Within ML-r²SCAN+rVV10 shifted to the HSE06 gap, monoclinic Si₁₂H₇Cl₄F (No. 14) is found to have a 589 nm refractive index of 2.4. Al2Te3 (Pnma) was studied in ML-r²SCAN+rVV10 shifted to the HSE06 gap, where its 589 nm refractive index equals 3.0. orthorhombic Sn₄Mg₈Te₃Se₉ (No. 62) was studied in ML-r²SCAN+rVV10 shifted to the HSE06 gap, where its 589 nm refractive index equals 3.6. Within ML-r²SCAN shifted to the HSE06 gap, trigonal NbLiSi₆H₈O₁₁ (No. 147) is found to have a 589 nm refractive index of 1.6.